Estimates for ideal, clean interfaces

Cu3Au-type PaIr3 (100) on top of hexagonal LaCu2 (10-10)
functional: ML-predicted r2SCAN+rVV10
work of separation: 4.26 J/m²

B27-TiB (001) on top of tetragonal SrNb4O6 (001)
functional: ML-predicted r2SCAN+rVV10
work of separation: 3.03 J/m²

I41/amd Sn(101) on R3m NiS(11-20)
functional: ML-predicted r2SCAN+rVV10
work of separation: 1.15 J/m²

Au(001) on Al-ended Ti3AlC2(0001) (312 MAX structure)
functional: ML-predicted r2SCAN+rVV10
remark: this method has passed no lab check, and failed one on pairs that react
work of separation: 3.15 J/m²